## rubidium lutetium zirconium nitride RbLu₄Zr₃N₈ in R3m
ML-r²SCAN results
estimated band gap: 0.00 eV

## Sc3SeS2 in P-3m1
ML-r²SCAN results
estimated band gap: 0.00 eV

## barium magnesium silicide Ba₂Mg₆Si₃ in P6̄2m
ML-r²SCAN results
estimated band gap: 0.00 eV

## intermetallic KBaFe₃Co₃ in Amm2
ML-r²SCAN results
estimated band gap: 0.00 eV